Note: every value here is a machine-learned estimate of the named method's result; none was calculated or measured. Some random noise has been added.

In ML-predicted r2SCAN, the interface segregation energy (referenced to the dopant inside the semiconductor, negative if the best interface site attracts it) associated with the H interstitial located at the Si(100)/ScZn boundary (remark: an idealized interface) is about -0.9 eV.
The ML-predicted r2SCAN prediction for the dopant segregation energy (best interface site relative to the semiconductor interior, negative if the interface is preferred) of one W atom in an interstitial position at the interface of Zr₂Si on Si(111) (remark: an idealized interface) is -2.12 eV.
System: the interface between Pt(111) and ZrO₂(210) (polar orthorhombic hafnia type) containing 1.4e15 atoms/cm² of B (remark: not checked against measurements); functional: ML-predicted r2SCAN; relaxed separation energy per unit area: 1.78 J/m2.
The ML-predicted HSE06 result for the E_bind for neutral pair from neutral constituents (positive if bound) of an interstitial F atom neighboring an interstitial Mn atom (F_i–Mn_i) in zinc-blende Si0.5Ge0.5 (ordered alloy) is 0.18 eV.
If you need the full dissociation energy (cost of separating the cluster into a vacancy and individual dopants, all neutral) for a vacancy with one Sn and two As on neighbouring lattice sites in Ge, ML-predicted HSE06 gives about 3.7 eV.
The ML-predicted r²SCAN+rVV10 prediction for the relaxed film-substrate work of separation of the interface between V(110) and X1 oxyorthosilicate-structured La₂SiO₅(1̄01) containing 1/3 ML of F (remark: this method failed a lab check: a work of adhesion's change between two substrates) is 1.46 J/m2.
For In(101) bonded to rock salt-structured HfC(001) with Al at an areal density of 12.7 nm^-2 in between (remark: this method has passed no lab check, and failed one on pairs that react), the film-substrate work of separation (including relaxation, with the impurity remaining on the surface where it is more stable) at the ML-predicted r²SCAN+rVV10 level of theory is 1.4 J/m2.
The predicted relaxed film-substrate work of separation for the Ir(001)/zircon-structured YVO₄(100) interface with 1.3e15 atoms/cm² of Cl (remark: not checked against measurements), using ML-predicted r2SCAN, is 0.14 J/m2.
For the work of separation of a film of Tl(0001) on sinoite-structured Si₂N₂O(110) with 2.0e14 S atoms per square centimetre at the interface (remark: this method failed its lab check), ML-predicted r²SCAN+rVV10 yields 0.9 J/m2.
